Properties predicted by machine learning for known or invented materials (not first-principles results)

We ran ML-HSE06 with spin–orbit coupling on the Al$_{0.375}$Ga$_{0.625}$As/Zn$_{0.8125}$Cd$_{0.125}$Mg$_{0.0625}$S$_{0.125}$Se$_{0.875}$ heterojunction, coherently strained to (001)-oriented GaAs (remark: this method failed a lab check) and found that its conduction band offset (Zn$_{0.8125}$Cd$_{0.125}$Mg$_{0.0625}$S$_{0.125}$Se$_{0.875}$ relative to Al$_{0.375}$Ga$_{0.625}$As) is -0.4 eV.

We ran ML-HSE06 with spin–orbit coupling on the In$_{0.3125}$Ga$_{0.6875}$As/Zn$_{0.5}$Cd$_{0.5}$Se$_{0.6875}$Te$_{0.3125}$ heterojunction, coherently strained to (001)-oriented In$_{0.625}$Al$_{0.375}$As (remark: this method failed a lab check) and found that its conduction band offset (Zn$_{0.5}$Cd$_{0.5}$Se$_{0.6875}$Te$_{0.3125}$ relative to In$_{0.3125}$Ga$_{0.6875}$As) is 0.4 eV.

When the CdTe/In$_{0.75}$Ga$_{0.25}$P$_{0.375}$Sb$_{0.625}$ heterojunction, coherently strained to (110)-oriented CdSe$_{0.5}$Te$_{0.5}$ is calculated with ML-HSE06 with spin–orbit coupling (remark: this method failed a lab check), the conduction band offset (In$_{0.75}$Ga$_{0.25}$P$_{0.375}$Sb$_{0.625}$ relative to CdTe) is -0.8 eV.

We ran ML-HSE06 with spin–orbit coupling on the CdSe$_{0.375}$Te$_{0.625}$/Hg$_{0.125}$Cd$_{0.875}$Te heterojunction, coherently strained to (001)-oriented CdTe (remark: this method failed a lab check) and found that its conduction band offset (Hg$_{0.125}$Cd$_{0.875}$Te relative to CdSe$_{0.375}$Te$_{0.625}$) is 0.1 eV.

We ran ML-HSE06 with spin–orbit coupling on the In$_{0.0625}$Al$_{0.9375}$N/In$_{0.1875}$Ga$_{0.8125}$N heterojunction, coherently strained to (0001)-oriented AlN (remark: this method failed a lab check) and found that its conduction band offset (In$_{0.1875}$Ga$_{0.8125}$N relative to In$_{0.0625}$Al$_{0.9375}$N) is -1.5 eV.

When the In$_{0.1875}$Ga$_{0.8125}$As/Al$_{0.5625}$Ga$_{0.4375}$As heterojunction, coherently strained to (001)-oriented GaSb is calculated with ML-HSE06 with spin–orbit coupling (remark: this method failed a lab check), the conduction band offset (Al$_{0.5625}$Ga$_{0.4375}$As relative to In$_{0.1875}$Ga$_{0.8125}$As) is 0.6 eV.

We ran ML-HSE06 with spin–orbit coupling on the In$_{0.375}$Al$_{0.625}$As$_{0.5625}$Sb$_{0.4375}$/In$_{0.9375}$Ga$_{0.0625}$As heterojunction, coherently strained to (001)-oriented GaSb (remark: this method failed a lab check) and found that its conduction band offset (In$_{0.9375}$Ga$_{0.0625}$As relative to In$_{0.375}$Al$_{0.625}$As$_{0.5625}$Sb$_{0.4375}$) is -1.0 eV.

We ran ML-HSE06 with spin–orbit coupling on the In$_{0.1875}$Ga$_{0.8125}$As$_{0.5625}$P$_{0.4375}$/InAs heterojunction, coherently strained to (001)-oriented GaAs (remark: this method failed a lab check) and found that its conduction band offset (InAs relative to In$_{0.1875}$Ga$_{0.8125}$As$_{0.5625}$P$_{0.4375}$) is -0.7 eV.

When the Si$_{0.625}$Ge$_{0.34375}$Sn$_{0.03125}$/Si$_{0.46875}$Ge$_{0.53125}$ heterojunction, coherently strained to (001)-oriented Si$_{0.25}$Ge$_{0.75}$ is calculated with ML-HSE06 with spin–orbit coupling (remark: this method failed a lab check), the conduction band offset (Si$_{0.46875}$Ge$_{0.53125}$ relative to Si$_{0.625}$Ge$_{0.34375}$Sn$_{0.03125}$) is 0.1 eV.

We ran ML-HSE06 with spin–orbit coupling on the In$_{0.8125}$Al$_{0.1875}$As/InAs$_{0.4375}$P$_{0.5625}$ heterojunction, coherently strained to (001)-oriented GaAs (remark: this method failed a lab check) and found that its conduction band offset (InAs$_{0.4375}$P$_{0.5625}$ relative to In$_{0.8125}$Al$_{0.1875}$As) is 0.0 eV.

When the Si$_{0.4375}$Ge$_{0.5625}$/Al$_{0.25}$Ga$_{0.75}$As$_{0.25}$P$_{0.75}$ heterojunction, coherently strained to (001)-oriented Si is calculated with ML-HSE06 with spin–orbit coupling (remark: this method failed a lab check), the conduction band offset (Al$_{0.25}$Ga$_{0.75}$As$_{0.25}$P$_{0.75}$ relative to Si$_{0.4375}$Ge$_{0.5625}$) is 0.2 eV.

We ran ML-HSE06 with spin–orbit coupling on the GaSb/AlAs$_{0.1875}$Sb$_{0.8125}$ heterojunction, coherently strained to (001)-oriented GaSb (remark: this method failed a lab check) and found that its conduction band offset (AlAs$_{0.1875}$Sb$_{0.8125}$ relative to GaSb) is 0.3 eV.

We ran ML-HSE06 with spin–orbit coupling on the InAs$_{0.875}$P$_{0.125}$/Al$_{0.75}$Ga$_{0.25}$As$_{0.5625}$Sb$_{0.4375}$ heterojunction, coherently strained to (001)-oriented GaSb (remark: this method failed a lab check) and found that its conduction band offset (Al$_{0.75}$Ga$_{0.25}$As$_{0.5625}$Sb$_{0.4375}$ relative to InAs$_{0.875}$P$_{0.125}$) is 1.0 eV.

We ran ML-HSE06 with spin–orbit coupling on In0.0625Al0.9375As0.25P0.75/Al0.125Ga0.875As0.75P0.25 on GaAs(001) (remark: this method failed a lab check) and found that its conduction band offset (Al$_{0.125}$Ga$_{0.875}$As$_{0.75}$P$_{0.25}$ relative to In$_{0.0625}$Al$_{0.9375}$As$_{0.25}$P$_{0.75}$) is 0.4 eV.

We ran ML-HSE06 with spin–orbit coupling on Si0.375Ge0.625/ZnSe on Ge(110) (remark: this method failed a lab check) and found that its conduction band offset (ZnSe relative to Si$_{0.375}$Ge$_{0.625}$) is 0.1 eV.

When the Ge/Si$_{0.15625}$Ge$_{0.84375}$ heterojunction, coherently strained to (110)-oriented Si$_{0.75}$Ge$_{0.25}$ is calculated with ML-HSE06 with spin–orbit coupling (remark: this method failed a lab check), the conduction band offset (Si$_{0.15625}$Ge$_{0.84375}$ relative to Ge) is 0.0 eV.

When the In$_{0.3125}$Al$_{0.6875}$As/CdS$_{0.75}$Se$_{0.125}$Te$_{0.125}$ heterojunction, coherently strained to (001)-oriented InP is calculated with ML-HSE06 with spin–orbit coupling (remark: this method failed a lab check), the conduction band offset (CdS$_{0.75}$Se$_{0.125}$Te$_{0.125}$ relative to In$_{0.3125}$Al$_{0.6875}$As) is -0.8 eV.

We ran ML-HSE06 with spin–orbit coupling on Al0.1875Ga0.8125As0.5P0.5/In0.8125Ga0.1875P on GaAs(110) (remark: this method failed a lab check) and found that its conduction band offset (In$_{0.8125}$Ga$_{0.1875}$P relative to Al$_{0.1875}$Ga$_{0.8125}$As$_{0.5}$P$_{0.5}$) is -0.3 eV.

When the In$_{0.5}$Ga$_{0.5}$As/In$_{0.125}$Al$_{0.75}$Ga$_{0.125}$As heterojunction, coherently strained to (001)-oriented GaAs is calculated with ML-HSE06 with spin–orbit coupling (remark: this method failed a lab check), the conduction band offset (In$_{0.125}$Al$_{0.75}$Ga$_{0.125}$As relative to In$_{0.5}$Ga$_{0.5}$As) is 0.6 eV.

We ran ML-HSE06 with spin–orbit coupling on the In$_{0.4375}$Al$_{0.5625}$As/GaAs$_{0.125}$Sb$_{0.875}$ heterojunction, coherently strained to (001)-oriented InAs (remark: this method failed a lab check) and found that its conduction band offset (GaAs$_{0.125}$Sb$_{0.875}$ relative to In$_{0.4375}$Al$_{0.5625}$As) is 0.1 eV.

We ran ML-HSE06 with spin–orbit coupling on the In$_{0.5}$Ga$_{0.5}$P/In$_{0.375}$Al$_{0.625}$P heterojunction, coherently strained to (110)-oriented GaAs (remark: this method failed a lab check) and found that its conduction band offset (In$_{0.375}$Al$_{0.625}$P relative to In$_{0.5}$Ga$_{0.5}$P) is -0.1 eV.

We ran ML-HSE06 with spin–orbit coupling on the In$_{0.0625}$Ga$_{0.9375}$Sb/In$_{0.75}$Al$_{0.25}$Sb heterojunction, coherently strained to (110)-oriented InSb (remark: this method failed a lab check) and found that its conduction band offset (In$_{0.75}$Al$_{0.25}$Sb relative to In$_{0.0625}$Ga$_{0.9375}$Sb) is 0.5 eV.

We ran ML-HSE06 with spin–orbit coupling on the Zn$_{0.3125}$Cd$_{0.6875}$Se/InAs$_{0.6875}$P$_{0.3125}$ heterojunction, coherently strained to (110)-oriented InAs (remark: this method failed a lab check) and found that its conduction band offset (InAs$_{0.6875}$P$_{0.3125}$ relative to Zn$_{0.3125}$Cd$_{0.6875}$Se) is -0.2 eV.

When the GaAs/In$_{0.375}$Al$_{0.5}$Ga$_{0.125}$As heterojunction, coherently strained to (110)-oriented GaAs is calculated with ML-HSE06 with spin–orbit coupling (remark: this method failed a lab check), the conduction band offset (In$_{0.375}$Al$_{0.5}$Ga$_{0.125}$As relative to GaAs) is 0.1 eV.